ML-r2SCAN predicts that the Ni_Te + Te_Ni antisite pair in NiTeS [P213] (charge: 0) has an E_f (close antisite pair) of 3.46 eV.